Machine-learning estimates for possibly hypothetical materials:

We ran ML-r2SCAN on MgRuGa [I4/mmm] and found that its solar absorptance αs (opaque) is 49.7 %.

When tetragonal Ba₁₂LaTeRh₄ [P-4m2, no. 115] is calculated with ML-r2SCAN+rVV10, the solar absorptance αs (opaque) is 53.7 %.

When tetragonal Co₂Ta₃LaAsN₂ [I4/mmm, no. 139] is calculated with ML-r2SCAN, the solar absorptance αs (opaque) is 50.1 %.

When monoclinic AuGe₄ [P2₁/c, no. 14] is calculated with ML-r2SCAN, the solar absorptance αs (opaque) is 42.0 %.

We ran ML-r2SCAN on cubic In₃CuPt₂Sc₃ [F-43m, no. 216] and found that its solar absorptance αs (opaque) is 44.3 %.

We ran ML-r2SCAN on orthorhombic GaInBa₃Si₂ [Imm2, no. 44] and found that its solar absorptance αs (opaque) is 58.5 %.

We ran ML-r2SCAN on tetragonal Ga₃Mo₂ [P4/mbm, no. 127] and found that its solar absorptance αs (opaque) is 44.8 %.

When monoclinic GaCr₃Zn₂NaSb₂ [Pc, no. 7] is calculated with ML-r2SCAN, the solar absorptance αs (opaque) is 52.7 %.